Estimates, from a fitted model

Columns: ML-estimated Debye temperature [kelvins]; ML-estimated melting point [K]; ML-estimated average volume per atom [Å³]
Ge3Cr2Pb3O12 372 1600 13.28
Re0.9Mo0.1 381 3100 14.77
Ca$_{0.25}$Sr$_{0.75}$Co$_{1.9}$As$_{2}$ 269 1400 18.15
K$_{4}$Sb$_{6.5}$Sn$_{5.5}$ 170 770 33.9
YbP$_{2}$Ni$_{3}$ (P6/mmm) 371 1600 13.09
NaAl 331 770 22.8
Cr$_{1.9}$Ru$_{0.1}$GeC 482 1600 11.38
W$_{9}$Se$_{11}$ 165 1400 21.5